tetragonal CaTi$_4$B$_4$(2 1 0) slab [P4$_2$/n]
functional: ML-r2SCAN meta-GGA
surface energy σ: 2.02 J m-2

Y2MgZrO6 [P21/c], (010) surface
functional: ML-r2SCAN meta-GGA
surface energy σ: 1.42 J m-2

CuFeAlS4 [P4122], (100) surface
functional: ML-r2SCAN meta-GGA
surface energy σ: 0.61 J m-2

hexagonal Ta$_2$Cu$_3$Si(11$\bar{2}$2) slab [P6$_3$/mmc]
functional: ML-r2SCAN meta-GGA
surface energy σ: 2.40 J m-2

orthorhombic Ca$_2$Cu$_3$(0 0 1) slab [Immm]
functional: ML-r2SCAN meta-GGA
surface energy σ: 0.68 J m-2

Se [Pm-3m], (110) surface
functional: ML-r2SCAN+rVV10
surface energy σ: 0.18 J m-2

cubic Gd$_3$Ga$_5$O$_{12}$(1 0 0) slab [Ia$\bar{3}$d]
functional: ML-r2SCAN meta-GGA
surface energy σ: 1.66 J m-2

orthorhombic Ca$_2$BP$_2$F(0 0 1) slab [Pnma]
functional: ML-r2SCAN meta-GGA
surface energy σ: 0.59 J m-2